Estimates for ideal, clean interfaces

F-43m InP(110)/Pbcn Rh2S3(001) stack by ML-r²SCAN+rVV10 -> interface separation energy 1.51 J/m^2
P3_112 V6C5(0001)/P4_2/nmc ZrO2(100) stack by ML-r²SCAN+rVV10 (remark: this method failed a lab check: work of separation) -> interface separation energy 1.54 J/m^2
P6/mmm TaB2(0001)/Cmce CoGe2(201) stack by ML-r²SCAN+rVV10 -> interface separation energy 4.52 J/m^2
I4_1/amd Mo2N(101)/Fm-3m Au(110) stack by ML-r²SCAN+rVV10 -> interface separation energy 4.26 J/m^2
I4_1md NbAs(001)/Fddd TiSi2(111) stack by ML-r²SCAN+rVV10 -> interface separation energy 3.97 J/m^2
Fm-3m PtSn2(110) on R-3m CaGa2As2(10-14) by ML-r²SCAN+rVV10 (remark: this method failed a lab check: work of separation) -> interface separation energy 0.87 J/m^2
Fm-3m Ir(100)/F-43m NdPdBi(110) stack by ML-r²SCAN+rVV10 (remark: this method failed a lab check: work of separation) -> interface separation energy 3.48 J/m^2
Cmce Ga(111) on Pnma AlO2H(100) by ML-r²SCAN+rVV10 (remark: this method failed a lab check: work of separation) -> interface separation energy 0.42 J/m^2
I4/mmm In(101)/P-3m1 Ni2In3(01-11) stack by ML-r²SCAN+rVV10 -> interface separation energy 1.59 J/m^2
I4/mmm In(001)/Pm-3m Ba3SnO(100) stack by ML-r²SCAN+rVV10 -> interface separation energy 1.39 J/m^2
P6/mmm YGa2(11-20)/F-43m AlAs(111)A stack by ML-r²SCAN+rVV10 (remark: this method failed a lab check: work of separation) -> interface separation energy 2.12 J/m^2
I4/m Nb5Te4(110) on P4/nmm LaCuOSe(100) by ML-r²SCAN+rVV10 (remark: this method failed a lab check: work of separation) -> interface separation energy 0.67 J/m^2
Pnma PdGe(111)/P4/mmm FePt(001) stack by ML-r²SCAN+rVV10 -> interface separation energy 3.88 J/m^2
P6_3/mmc Er(0001)/P6/mmm TaB2(10-11) stack by ML-r²SCAN+rVV10 -> interface separation energy 3.51 J/m^2
P4_32_12 Cu2S(102)/P6_3/mmc MnTe(0001) stack by ML-r²SCAN+rVV10 -> interface separation energy 0.67 J/m^2
P63/mmc ZrNi3(10-10) on I-42d CuInS2(101) by ML-r²SCAN+rVV10 (remark: this method failed a lab check: work of separation) -> interface separation energy 2.42 J/m^2
Fd-3m LaPt2(110) on F-43m BAs(110) by ML-r²SCAN+rVV10 (remark: this method failed a lab check: work of separation) -> interface separation energy 2.16 J/m^2
P63/mmc Zn(0001) on R3m MoS2(0001) by ML-r²SCAN+rVV10 (remark: this method failed a lab check: work of separation) -> interface separation energy 0.41 J/m^2
P6/mmm MgB2(10-10)/Pm-3m TmTl(111) stack by ML-r²SCAN+rVV10 -> interface separation energy 2.88 J/m^2
Fm-3m NdSe(100)/F-43m TaRuSb(110) stack by ML-r²SCAN+rVV10 (remark: this method failed a lab check: work of separation) -> interface separation energy 1.9 J/m^2
P4/mmm PdHg(101) on Fm-3m NbC(100) by ML-r²SCAN+rVV10 -> interface separation energy 1.86 J/m^2
P6/mmm YB2(10-10)/Pbam Y4C5(110) stack by ML-r²SCAN+rVV10 -> interface separation energy 3.58 J/m^2
P6_3/mmc LiO(0001)/P6_3mc ZnO(0001)B stack by ML-r²SCAN+rVV10 -> interface separation energy 1.73 J/m^2
C2/m Ga2O3(100) on F-43m CuI(110) by ML-r²SCAN+rVV10 -> interface separation energy 0.23 J/m^2